Formula & Symmetry & System & Theory & E$_{vac}$ − E$_{VBM}$ [eV] \\
\hline
Ba2CuF6 & Cmce & (110) surface, from the bulk band edges & ML-DFT-r2SCAN & 5.46 \\
Sr2Ge & Pnma & (100) surface, from the bulk band edges & ML-DFT-r2SCAN & 2.24 \\
Ca$_{2}$F$_{7}$Ga & P2$_{1}$/c & (100) surface, from the bulk band edges & ML-DFT-HSE06 & 10.26 \\
C$_{3}$Sc$_{4}$ & I$\bar{4}$3d & (100) surface, from the bulk band edges & ML-DFT-HSE06 & 2.90 \\
O$_{8}$SrZn$_{7}$ & P3m1 & (11$\bar{2}$0) surface, from the bulk band edges & ML-DFT-HSE06 & 6.05 \\
Na3Cr3SnO8 & R-3m & (11-23) surface, from the bulk band edges & ML-r2SCAN+U & 4.90 \\
K$_{2}$TcCl$_{6}$ (potassium hexachlorotechnetate) & Fm$\bar{3}$m & (110) surface, from the bulk band edges & ML-DFT-HSE06 & 7.72 \\
Cs3NaS2 & P21/m & (001) surface, from the bulk band edges & ML-r2SCAN+rVV10 & 2.61 \\